Surrogate-model predictions

4H-SiC, complex of platinum replacing a carbon atom and an extra, interstitial fluorine atom / ML-estimated HSE06 (remark: shallow levels aren't counted) / +1/0 transition level relative to the CBM (downward): 1.9 eV
wurtzite GaN, Li replacing a Ga atom next to Re on the Ga site / ML-HSE06 (remark: shallow levels aren't counted) / E_C − ε(+2/+1): 2.83 eV
monoclinic HfO2, V_O defect directly beside one Cu atom in an interstitial position / ML-HSE06 (remark: shallow levels aren't counted) / transition level below conduction band (-1/-2): 0.3 eV